Note: every value here is a machine-learned estimate of the named method's result; none was calculated or measured. Some random noise has been added.

Result for Nb(110) on ZrO2(100) (polar orthorhombic hafnia structure) with Si at a coverage of 0.90 ML trapped beneath the film (remark: this method failed a lab check: a work of adhesion's change between two substrates), estimated r2SCAN+rVV10 level, impurity-modified work of separation: 1.43 J/m2.
For the relaxed work of separation (impurity left on the energetically preferred surface) of a layer of Pd(001) on a substrate of β-silicon nitride-type Si3N4(0001) with 9.3e14 C atoms per square centimetre sandwiched between them (remark: this method failed its lab check), estimated r2SCAN+rVV10 yields about 1.8 J/m2.
Note on Sc(0001)/MgAl2O4(001) (spinel structure) with 11.5 atoms of H per square nanometre between film and substrate (remark: not checked against measurements): film-substrate work of separation (including relaxation, with the impurity remaining on the surface where it is more stable) with estimated r2SCAN is about 0.4 J/m2.
Our estimated r2SCAN+rVV10 estimate of the relaxed adhesion energy (work per area to split the interface, minimized over which surface keeps the impurity) for Al3Sc(111) on ZrC(001) (rock salt structure) with N at 12.1 atoms per nm² where the two meet (remark: this method has passed no lab check, and failed one on pairs that react) is about 0.9 J/m².
Turning to the Pd(111)-on-ZnO(11-20) (wurtzite structure) interface carrying S at a dose of 4.6e14 cm^-2 (remark: this method failed a lab check: a work of adhesion's change between two substrates), the estimated r2SCAN+rVV10 relaxed separation work (lower of the values for leaving the impurity on the film or on the substrate) amounts to about 0.7 J/m2.
For Ag(001) on fluorite-type CdF2(111) with N at a coverage of 0.92 ML between them (remark: this method failed a lab check: a work of adhesion's change between two substrates), the estimated r2SCAN+rVV10 relaxed adhesion energy (work per area to split the interface, minimized over which surface keeps the impurity) is about 0.4 J/m².
The estimated r2SCAN+rVV10 prediction for the interfacial work of separation of an overlayer of Ir(001) on Fe2P-type Pd2Si(10-11) with 13.3 atoms of O per square nanometre at the buried interface (remark: this method has passed no lab check, and failed one on pairs that react) is 2.50 J/m2.
Estimated r2SCAN | the K(110)/rhombohedral perovskite-type LaAlO3(11-20) interface after the addition of a sheet density of 9.9e14 F atoms per cm² (remark: not checked against measurements) | relaxed work of adhesion | about 0.7 J/m²
For a film of TiN(001) on ThO2(110) (fluorite structure) with O at 6.0 atoms per nm² at the interface (remark: not checked against measurements), the relaxed separation work (lower of the values for leaving the impurity on the film or on the substrate) expected from estimated r2SCAN is 1.0 J/m².
For an interface holding Al at a coverage of 0.56 ML between Au(111) and Ti-ended tetragonal perovskite-type PbTiO3(100) (remark: not checked against measurements), estimated r2SCAN gives the relaxed film-substrate work of separation as 1.3 J/m².
